Learned estimates of DFT results for real and hypothetical materials (not first-principles results):

compound  space group  method  static permittivity
CuLa2S4  P21/c  ML-r2SCAN meta-GGA  22
Sr5As3O12F  P212121  ML-r2SCAN meta-GGA  10
NaAcS2  R-3m  ML-r2SCAN meta-GGA  14
ZnTm2BaO5  Pnma  ML-r2SCAN meta-GGA  18
AlF3  Cmcm  ML-r2SCAN meta-GGA  4.3
Sc2ZnB4O10  P21/c  ML-r2SCAN and HSE06  12
Cr5O12  Pbcn  ML-r2SCAN+U, with HSE06's ε∞  9
YbCa2SbO6  Fm-3m  ML-r2SCAN and PBEsol+U  23
Ca5O10As2  C222  ML-r2SCAN and HSE06  9
YSbSe4  Pnma  ML-r2SCAN and r2SCAN+rVV10  18
MnV2CoMo2O12  Pm  ML-r2SCAN+U and HSE06  18
TiAlScSrO6  P-1  ML-r2SCAN meta-GGA  16